{"formula": "Ca₂ZrF₈", "sg": "#12", "case": "300 K", "xc": "ML-r²SCAN+U", "isotopically pure lattice thermal conductivity [W/(m K)]": 2.87}
{"formula": "K₀.₅Na₀.₅TaO₃–AgTa₀.₂₅Sb₀.₇₅O₃ heterointerface, pseudomorphic on BaSnO₃(001)", "xc": "an ML model of a dielectric-dependent hybrid+SOC", "remark": "this method failed a lab check", "electron barrier from the first layer into the second [eV]": -1.26}
{"formula": "Sr₂NiTeO₆ (111) surface", "sg": "#225", "case": "from the bulk band edges", "xc": "ML-r²SCAN+U", "ionization potential [eV]": 5.16}
{"formula": "Cs2Rb4BaRa2O6", "sg": "R-3m", "xc": "ML-r²SCAN+rVV10", "bulk modulus [GPa]": 29.7}
{"formula": "BeCdSi2Sb4", "sg": "I-4", "case": "Cr on Be's site", "xc": "ML-HSE06", "remark": "further charges may be stable", "transition level above valence band (0/-1) [eV]": 0.55}
{"formula": "Cu2SnSi2As2S", "sg": "P-4m2", "case": "(114) surface", "xc": "ML-r2SCAN", "surface energy [J/m²]": 0.62}
{"formula": "RbInGeCl6", "sg": "Pnma", "xc": "ML-r2SCAN", "mean electron mass [electron masses]": 1.10}
{"formula": "LaSiTe₃", "sg": "#14", "xc": "ML-HSE06", "estimated band gap [eV]": 1.95}
{"formula": "interface between V (110) and Li₃PO₄ (110) (lithiophosphate type)", "xc": "ML-r²SCAN+rVV10", "remark": "this method failed a lab check", "work of separation [J/m²]": 0.79}
{"formula": "In₀.₀₆₂₅Ga₀.₉₃₇₅Sb–Cd₀.₈₇₅Mg₀.₁₂₅S₀.₆₈₇₅Se₀.₃₁₂₅ heterointerface, pseudomorphic on InP(001)", "xc": "ML-HSE06+SOC", "remark": "this method failed a lab check", "electron barrier from the first layer into the second [eV]": -0.65}
{"formula": "W", "sg": "#223", "case": "dilute-limit Zr incorporation", "xc": "ML-r2SCAN", "heat of solution from its element [eV]": 0.54}
{"formula": "ZnO-In₂O₃-SnO₂-HfO₂ glass (22.7 mol% In₂O₃, 22.1 mol% SnO₂ and 9.8 mol% HfO₂, balance ZnO)", "xc": "ML-r2SCAN", "remark": "a learned potential made the glass", "static dielectric constant": 15.8}
{"formula": "GaGeCN", "sg": "#156", "xc": "ML-r2SCAN", "electronic permittivity by r2SCAN": 6.42}
{"formula": "Al₀.₆₂₅Ga₀.₃₇₅As₀.₅P₀.₅–AlAs₀.₉₃₇₅P₀.₀₆₂₅ heterointerface, pseudomorphic on Al₀.₆₂₅Ga₀.₃₇₅P(110)", "xc": "ML-HSE06+SOC", "remark": "this method failed a lab check", "hole barrier from the first layer into the second [eV]": -0.08}
{"formula": "Ra₂ScUO₆", "sg": "#225", "xc": "ML-r²SCAN+U", "shear modulus [GPa]": 76}
{"formula": "Se₅₇Ge₃₃Sn₁₀ glass", "xc": "ML-r²SCAN+rVV10", "remark": "a learned potential made the glass", "density [g/cm³]": 4.78}